Predictions of a model fitted to DFT for possibly hypothetical materials (not simulated directly)

Calculations on the Na₅Al₆B₄Sb₅O₃₀ (001) surface (P2) (from the bulk band edges) with ML-r2SCAN yield an electron affinity χ of 3.5 eV.
Calculations on the In₆Re₉AsBr₂₈F₂ (010) surface (Cm) (from the bulk band edges) with ML-HSE06 yield an electron affinity χ of 4.0 eV.
Calculations on the Co(Au₄H₆N₈)(N₃)₂ (010) surface (P1̄) (from the bulk band edges) with ML-r2SCAN+rVV10 yield an electron affinity χ of 4.3 eV.
With ML-r2SCAN, we obtain for the WN₂ (101̄0) surface (P6₄22) (from the bulk band edges) an electron affinity χ of 5.2 eV.
With ML-r2SCAN, we obtain for the Na₂Zn(NH₂)₄ (001) surface (P1̄) (from the bulk band edges) an electron affinity χ of 1.9 eV.
Calculations on the (010) surface of RbMnO4 (Pnma) (from the bulk band edges) with ML-r2SCAN yield an electron affinity χ of 5.6 eV.
Calculations on the (210) surface of SrGeTe2 (Pnma) (from the bulk band edges) with ML-HSE06 yield an electron affinity χ of 3.4 eV.
Calculations on the Sr₂Ag₂NiO₂Se₂ (001) surface (I4/mmm) (from the bulk band edges) with ML-r2SCAN yield an electron affinity χ of 4.6 eV.
Calculations on the (110) surface of BeAl2SiN4 (I-42m) (from the bulk band edges) with ML-r2SCAN yield an electron affinity χ of 2.8 eV.
With ML-HSE06, we obtain for the Rb₃GaAs₂ (311) surface (C2/c) (from the bulk band edges) an electron affinity χ of 1.4 eV.
With ML-HSE06, we obtain for the Ag₃ZnF₆ (001) surface (P2₁/c) (from the bulk band edges) an electron affinity χ of 5.7 eV.
With ML-r2SCAN+rVV10, we obtain for the Li₂Al₂TeSe₃ (102) surface (C2) (from the bulk band edges) an electron affinity χ of 3.2 eV.
Calculations on the Bi₁₂PbO₂₀ (100) surface (I23) (from the bulk band edges) with ML-HSE06 yield an electron affinity χ of 2.9 eV.
Calculations on the Al₃ScO₆ (111) surface (Ia3̄) (from the bulk band edges) with ML-r2SCAN yield an electron affinity χ of 2.0 eV.
With ML-r2SCAN, we obtain for the (100) surface of MgCd2Se3 (Imm2) (from the bulk band edges) an electron affinity χ of 4.5 eV.
With ML-HSE06, we obtain for the Ca₂Mg₂P₃ (101̄) surface (C2/m) (from the bulk band edges) an electron affinity χ of 2.6 eV.
Calculations on the Cu₂InBSe₄ (110) surface (I4̄) (from the bulk band edges) with ML-HSE06 yield an electron affinity χ of 3.9 eV.
With ML-r2SCAN, we obtain for the (10-17) surface of Ge3As2WSe3 (R3m) (from the bulk band edges) an electron affinity χ of 4.1 eV.
With ML-HSE06, we obtain for the Ho₃LiSnS₇ (101̄0) surface (P6₃) (from the bulk band edges) (remark: 4f levels left out) an electron affinity χ of 3.7 eV.
With ML-HSE06, we obtain for the (011) surface of ScMoSbO6 (Pna21) (from the bulk band edges) an electron affinity χ of 4.1 eV.
With ML-r2SCAN+rVV10, we obtain for the (12-32) surface of Ag2ScAlSe4 (R-3m) (from the bulk band edges) an electron affinity χ of 4.6 eV.
Calculations on the (0001) surface of Ra2NH (R-3m) (from the bulk band edges) with ML-HSE06 yield an electron affinity χ of 1.8 eV.
With ML-HSE06, we obtain for the (01-12) surface of Na2Sn(SeO4)2 (R-3m) (from the bulk band edges) an electron affinity χ of 2.5 eV.
Calculations on the Li₂InGaS₄ (101) surface (I4̄) (from the bulk band edges) with ML-r2SCAN yield an electron affinity χ of 3.5 eV.
With ML-HSE06, we obtain for the MgZn₃S₄ (210) surface (P4̄3m) (from the bulk band edges) an electron affinity χ of 3.3 eV.
With ML-HSE06, we obtain for the InTeSe (112̄) surface (C2/m) (from the bulk band edges) an electron affinity χ of 4.7 eV.
With ML-r2SCAN, we obtain for the CeHfO₄ (001) surface (I4₁/a) (from the bulk band edges) an electron affinity χ of 4.9 eV.
Calculations on the (301) surface of Lu4Sc14O33 (P4/mbm) (from the bulk band edges) with ML-r2SCAN yield an electron affinity χ of 3.5 eV.
Calculations on the (100) surface of Cs3Bi2Cu3S6 (C2/m) (from the bulk band edges) with ML-HSE06 yield an electron affinity χ of 2.2 eV.
With ML-r2SCAN, we obtain for the Sn₃N₄ (101̄0) surface (P31c) (from the bulk band edges) an electron affinity χ of 4.5 eV.
With ML-HSE06, we obtain for the (110) surface of Ge4TeO7 (F-43m) (from the bulk band edges) an electron affinity χ of 3.4 eV.
With ML-HSE06, we obtain for the Ba₃CaRhO₆ (011̄2) surface (R3̄c) (from the bulk band edges) an electron affinity χ of 2.2 eV.